# ML estimates for known or invented materials (not calculations)

Calculations on Fe₈Mo₃P₈Pd₂O₄₂ [P1̄, triclinic] with ML-r²SCAN+U yield a formation enthalpy of -2.03 eV atom⁻¹. Calculations on MnSn2Se4 [C2/m] with ML-r²SCAN+rVV10 (remark: without LO-TO splitting) yield an ω_max(Γ) of 210 1/cm.